Within ML-GGA-PBEsol, tetragonal Au$_{3}$BeSi$_{4}$ in P4/mmm, #123 is found to have a shear modulus of 26.6 GPa.
Within ML-r²SCAN, monoclinic Ag$_{2}$VF$_{7}$ in C2/c, #15 is found to have a shear modulus of 9.4 GPa.
Within ML-r²SCAN, Hf3MoC4 in P2/c is found to have a shear modulus of 200 GPa.
Within ML-r²SCAN+rVV10, triclinic C$_{12}$H$_{14}$Cl$_{6}$N$_{2}$Pu in P$\bar{1}$, #2 is found to have a shear modulus of 5.9 GPa.